# Estimates from a network trained on simulations

Q: What does ML-r2SCAN+U give for SrLaFeWO$_{6}$ (space group R3, #146) (absolute temperature 300 K)?
A: The isotopically pure lattice thermal conductivity is 2.57 W/(m K).

Task: estimate the ML-DFT-r2SCAN result for Ga2O(CP2)2 (space group C2/c) (at 300 K).
Answer: isotopically pure lattice thermal conductivity 16.5 W/(m K)

Q: What does ML-DFT-r2SCAN give for Be$_{2}$TeMnP$_{4}$ (space group I-4, #82) (temperature: 300)?
A: The mean lattice thermal conductivity with one isotope of each element at 300 K by the Boltzmann equation in r2SCAN is 27.9 W/(m K).

Task: estimate the ML-DFT-r2SCAN result for Ge$_{31}$As$_{12}$ (space group R32, #155) (absolute temperature 300 K).
Answer: isotopically pure lattice thermal conductivity 11.5 W/(m K)

Task: estimate the ML-r2SCAN+U result for S$_{3}$B$_{7}$O$_{13}$I (space group F-43c, #219) (absolute temperature 300 K).
Answer: isotopically pure lattice thermal conductivity 2.61 W/(m K)

Task: estimate the ML-DFT-r2SCAN result for Li$_{9}$La$_{2}$YSb$_{4}$As$_{2}$ (space group P-1, #2) (absolute temperature 300 K).
Answer: isotopically pure lattice thermal conductivity 1.86 W/(m K)

Task: estimate the ML-DFT-r2SCAN result for Sr$_{2}$CuInO$_{3}$S (space group P4/nmm, #129) (absolute temperature 300 K).
Answer: isotopically pure lattice thermal conductivity 1.67 W/(m K)

Q: What does ML-r2SCAN+rVV10 give for NaAgGeO$_{3}$ (space group P2$_{1}$2$_{1}$2$_{1}$, #19)?
A: The mean lattice thermal conductivity with one isotope of each element at 300 K by the Boltzmann equation in r2SCAN is 1.56 W/(m K).